{"compound": "NaMnW2O8", "space_group": "P-1", "system": "(1-10) surface, from the bulk band edges", "method": "ML-HSE06", "ionization energy [eV]": 7.86}